# Surrogate-model predictions for materials that may not exist (not calculations)

When Co$_{2}$Cu$_{9}$Au (space group P4/mmm) is calculated with ML-r2SCAN meta-GGA, the N(E$_{F}$) is 0.394 per eV per atom.